Approximate values from a learned model (not calculations).

Ce1 Ga3 Pd1 (#63) was studied in ML-r2SCAN, where its bulk modulus K equals 94 GPa.

Within ML-r2SCAN, Ga2 Sm13 (#12) is found to have a bulk modulus K of 40 GPa.

Within ML-r2SCAN, Al1 Cu2 Sc3 (#123) is found to have a bulk modulus K of 90 GPa.

Within ML-r2SCAN, O6 Te2 Zr1 (#92) is found to have a bulk modulus K of 38 GPa.

Ga1 Ge5 Ni6 Sc1 (#187) was studied in ML-r2SCAN, where its bulk modulus K equals 155 GPa.

Within ML-r2SCAN, Sc1 Sn2 Ta1 (#123) is found to have a bulk modulus K of 106 GPa.

Ca1 N3 Nb1 Sn1 (#9) was studied in ML-r2SCAN, where its bulk modulus K equals 62 GPa.

Au6 C11 Mo1 Sc1 Ti15 (#194) was studied in ML-r2SCAN, where its bulk modulus K equals 188 GPa.

Al4Se3S (P63mc) was studied in ML-r²SCAN+rVV10, where its bulk modulus K equals 32 GPa.

La2PdS5 (Pbam) was studied in ML-r²SCAN+rVV10, where its bulk modulus K equals 86 GPa.

Fe2 O8 Pb1 Sb1 (#140) was studied in ML-r²SCAN+U, where its bulk modulus K equals 175 GPa.

Within ML-r²SCAN+rVV10, La2 O7 Pa2 (#216) is found to have a bulk modulus K of 164 GPa.